a-ZrO2–Ga2O3–ZnO (76.7 mol% ZrO2, 11.1 mol% Ga2O3, 12.2 mol% ZnO) / ML-r2SCAN with HSE06's shift (remark: a learned potential made the glass; this method failed a lab check) / predicted band gap energy by the Tauc method: 5.06 eV